Surrogate-model predictions

When a nearest-neighbor pair of a Li interstitial and substitutional B on the Hf sublattice in monoclinic HfO2 (P21/c) is calculated with ML-HSE06, the fixed-charge binding energy for B_Hf(+1) + Li_i(+1) → B_Hf–Li_i(+2) is 1.07 eV. We ran ML-predicted r2SCAN on gold migration by the vacancy mechanism in SiC (P63mc) (4H, on Si's site, paired with a vacancy of Si, charge 0) and found that its migration energy is 3.81 eV.